La5Nd2YFe4Ge8 (P4mm) / ML-r2SCAN / interband ε2 at 0.75 eV 29.7
Ge3Sb2 (R-3m) / ML-r2SCAN / interband ε2 at 0.75 eV 108
Y2Mg3Ga2 (C2/m) / ML-r2SCAN / interband ε2 at 0.75 eV 42.5
InSn5Te6 (C2/m) / ML-r²SCAN+rVV10 / interband ε2 at 0.75 eV 17.6
In6RhTe2 (P-62m) / ML-r2SCAN / interband ε2 at 0.75 eV 38.6
Sc6LuSb3S2 (C2/m) / ML-r²SCAN+rVV10 / interband ε2 at 0.75 eV 20.0
HfZrSi2 (Pmm2) / ML-r2SCAN / interband ε2 at 0.75 eV 47.9
SrSn2BiSb (P4/nmm) / ML-r²SCAN+rVV10 / interband ε2 at 0.75 eV 44.2
La3PtAu2 (Immm) / ML-r2SCAN / interband ε2 at 0.75 eV 35.2
Sr4Ag3Au2 (P-3m1) / ML-r2SCAN / interband ε2 at 0.75 eV 41.5
Sr2Cu3PtSb4 (P-4m2) / ML-r2SCAN / interband ε2 at 0.75 eV 43.2
La3ZrCu2 (P4mm) / ML-r2SCAN / interband ε2 at 0.75 eV 54
LaAl3Sn2 (C2/m) / ML-r2SCAN / interband ε2 at 0.75 eV 64
Lu2Ir3B6 (Cmmm) / ML-r2SCAN / interband ε2 at 0.75 eV 25.3
MnSi (P6/mmm) / ML-r2SCAN / interband ε2 at 0.75 eV 21.2
Ge6MgAs (P-6m2) / ML-r2SCAN / interband ε2 at 0.75 eV 8.0
BaSrSb4 (Pm) / ML-r²SCAN+rVV10 / interband ε2 at 0.75 eV 11.4
SmAuPd (Pnma) / ML-r2SCAN / interband ε2 at 0.75 eV 44.5
Fr2AmAgBr6 (R-3m) / ML-r²SCAN+rVV10 / interband ε2 at 0.75 eV 1.08
ZrTiSi7Rh12 (P1) / ML-r2SCAN / interband ε2 at 0.75 eV 36.4
InSn3Pd (Cmmm) / ML-r2SCAN / interband ε2 at 0.75 eV 80
Sn2RhCr3Ru4 (P-4m2) / ML-r2SCAN / interband ε2 at 0.75 eV 43.2
Ta3Ge2 (R-3) / ML-r2SCAN / interband ε2 at 0.75 eV 46.6
La2Hf4InSn3 (P-4m2) / ML-r2SCAN / interband ε2 at 0.75 eV 31.9
Mg4CuAs (P4/mcc) / ML-r2SCAN / interband ε2 at 0.75 eV 37.1
NbFeNiIr (Pmmm) / ML-r2SCAN / interband ε2 at 0.75 eV 28.7
La2Mg3Ge2 (C2/m) / ML-r2SCAN / interband ε2 at 0.75 eV 29.4
Nb2SnSe6 (C2/m) / ML-r²SCAN+rVV10 / interband ε2 at 0.75 eV 12.2
Sr2Pd3AuAl4 (P-4m2) / ML-r2SCAN / interband ε2 at 0.75 eV 58
YPdRhGe2 (P4/nmm) / ML-r2SCAN / interband ε2 at 0.75 eV 45.4
Mg4RuAu (C2/m) / ML-r2SCAN / interband ε2 at 0.75 eV 34.3
GdHg (Pm-3m) / ML-r2SCAN / interband ε2 at 0.75 eV 30.7